Estimated by a model fitted to DFT

{"compound": "antiperovskite Ti₃InN (100)/cubic InSb (100) interface", "method": "ML-predicted r2SCAN+rVV10", "remark": "this method failed a lab check: work of separation", "work of separation [J/m²]": 2.11}